CsBaHfTaO$_{6}$ (Cmcm, No. 63) by ML-DFT-r2SCAN -> energy of formation -3.24 eV per atom
Ra$_{6}$InAc(BO$_{3}$)$_{6}$ (R$\bar{3}$, No. 148) by ML-PBE0 -> energy of formation -2.77 eV per atom